crystal & functional & remark & work of separation W_sep [J m⁻²] \\
\hline
orthorhombic InOF(011) deposited on cubic SmRh(110), coincidence cell 2 & ML-r²SCAN+rVV10 & this method failed a lab check & 2.57 \\
tetragonal Pb₂ZrTiO₆(110) [perovskite (100)] deposited on InSe(0001) [P6₃/mmc] & ML-r²SCAN+rVV10 & this method failed a lab check & 0.37 \\